Estimated by a model fitted to DFT

CdGeAs<sub>2</sub>(100) on a PrOCl(001) substrate by ML-predicted r2SCAN+rVV10 -> interface separation energy 0.4 J m-2
TaC(100) on a V<sub>3</sub>Sb(100) substrate by ML-predicted r2SCAN+rVV10 -> interface separation energy 2.91 J m-2